Surrogate-model predictions

Q: What does ML-HSE06 give for an iodine–indium defect pair (I_O–In_Al) in alpha-Al2O3 (space group R-3c, #167)?
A: The binding energy (positive if they attract) (I_O(+2) + In_Al(0) → I_O–In_Al(+2)) is 0.43 eV.

Task: estimate the ML-HSE06 result for a copper–copper defect pair (Cu_i–Cu_i) in hexagonal BN.
Answer: binding energy (positive if they attract) (between neutral defects) 2.18 eV

Q: What does ML-HSE06 give for an indium–vacancy defect pair (In_Ga–Va_Ga) in wurtzite GaN (space group P63mc, #186)?
A: The binding energy (positive if they attract) (between neutral defects) is 0.11 eV.

Q: What does surrogate HSE06 give for a titanium–titanium defect pair (Ti_Si–Ti_Si) in beta-Si3N4 (space group P63/m, #176)?
A: The binding energy (positive if they attract) (Ti_Si(0) + Ti_Si(0) → Ti_Si–Ti_Si(0)) is 0.09 eV.

Q: What does ML-predicted HSE06 give for F on O's site next to interstitial Li in monoclinic HfO2 (space group P21/c)?
A: The binding energy (positive if they attract) (F_O(+1) + Li_i(-1) → F_O–Li_i(0)) is 0.62 eV.

Q: What does estimated HSE06 give for a fluorine–lithium defect pair (F_i–Li_i) in 4H-SiC?
A: The binding energy (positive if they attract) (F_i(-1) + Li_i(+1) → F_i–Li_i(0)) is 1.09 eV.

Task: estimate the ML-HSE06 result for In on Ga's site next to interstitial C in zinc-blende GaAs (space group F-43m).
Answer: binding energy (positive if they attract) (In_Ga(0) + C_i(-1) → In_Ga–C_i(-1)) 0.14 eV

Q: What does ML-predicted HSE06 give for a gallium–nitrogen defect pair (Ga_Si–N_O) in zircon-type HfSiO4?
A: The binding energy (positive if they attract) (Ga_Si(-1) + N_O(+1) → Ga_Si–N_O(0)) is 1.01 eV.

Task: estimate the estimated HSE06 result for a sulfur–vacancy defect pair (S_O–Va_In) in bixbyite In2O3 (space group Ia-3, #206).
Answer: binding energy (positive if they attract) (S_O(+2) + v_In(+1) → S_O–v_In(+3)) 5.54 eV

Task: estimate the ML-predicted HSE06 result for an aluminum–phosphorus defect pair (Al_Si–P_Ge) in zinc-blende Si0.5Ge0.5 (modeled as an ordered alloy).
Answer: binding energy (positive if they attract) (Fermi level at the valence band's top) 0.73 eV

Task: estimate the ML-HSE06 result for a nitrogen–cobalt defect pair (N_O–Co_i) in ordered Hf0.5Zr0.5O2 (space group Pc, #7) (modeled as an ordered alloy).
Answer: binding energy (positive if they attract) (Fermi level at the host's own trapped hole's level) -2.71 eV

Q: What does surrogate HSE06 give for interstitial vanadium (V, which isn't a vacancy) next to interstitial vanadium (V, which isn't a vacancy) in diamond cubic Si (space group Fd-3m)?
A: The binding energy (positive if they attract) (vanadium_i(+1) + vanadium_i(+1) → vanadium_i–vanadium_i(+2)) is 0.7 eV.

Q: What does surrogate HSE06 give for a carbon–tellurium defect pair (C_Ge–Te_Ge) in α-Ge?
A: The binding energy (positive if they attract) (C_Ge(0) + Te_Ge(+2) + 2 e⁻ → C_Ge–Te_Ge(0)) is 0.42 eV.

Task: estimate the ML-predicted HSE06 result for Nb on W's site next to interstitial Li in 2H-WS2 (space group P63/mmc).
Answer: binding energy (positive if they attract) (Nb_W(-1) + Li_i(+1) → Nb_W–Li_i(0)) 0.46 eV

Q: What does estimated HSE06 give for an iron–nitrogen defect pair (Fe_Ga–N_i) in β-Ga2O3?
A: The binding energy (positive if they attract) (between neutral defects) is 0.28 eV.

Task: estimate the ML-predicted HSE06 result for a selenium–oxygen defect pair (Se_O–O_i) in alpha-quartz SiO2.
Answer: binding energy (positive if they attract) (Fermi level at the valence band's top) 2.66 eV

Task: estimate the surrogate HSE06 result for a fluorine–titanium defect pair (F_O–Ti_Ge) in α-quartz GeO2.
Answer: binding energy (positive if they attract) (between neutral defects) 0.34 eV

Task: estimate the ML-predicted HSE06 result for a carbon–manganese defect pair (C_O–Mn_i) in monoclinic ZrO2.
Answer: binding energy (positive if they attract) (between neutral defects) 2.54 eV

Q: What does estimated HSE06 give for a silver–vacancy defect pair (Ag_In–Va_P) in ZB InP?
A: The binding energy (positive if they attract) (Fermi level at the valence band's top) is 1.42 eV.

Task: estimate the ML-estimated HSE06 result for Se on O's site next to W on Sn's site in rutile SnO2 (space group P42/mnm).
Answer: binding energy (positive if they attract) (Se_O(0) + W_Sn(+1) → Se_O–W_Sn(+1)) 0.25 eV

Task: estimate the surrogate HSE06 result for a titanium–fluorine defect pair (Ti_Mo–F_i) in 2H-MoS2.
Answer: binding energy (positive if they attract) (Fermi level at mid-gap) -0.23 eV

Q: What does ML-predicted HSE06 give for a copper–carbon defect pair (Cu_Sc–C_i) in bixbyite Sc2O3?
A: The binding energy (positive if they attract) (Cu_Sc(-1) + C_i(+3) → Cu_Sc–C_i(+2)) is 3.73 eV.

Task: estimate the ML-estimated HSE06 result for a chlorine–fluorine defect pair (Cl_O–F_O) in sinoite (Si2N2O).
Answer: binding energy (positive if they attract) (Fermi level at the valence band's top) -0.37 eV

Task: estimate the surrogate HSE06 result for K on Al's site next to Sc on Al's site in wurtzite AlN (space group P63mc).
Answer: binding energy (positive if they attract) (K_Al(+1) + Sc_Al(0) → K_Al–Sc_Al(+1)) 0.12 eV